A fitted model's guesses for materials that may not exist.

ML-DFT (r2SCAN) run on Sc₄RhMg₃(001) surface (#123) finished: surface energy = 0.97 J/m2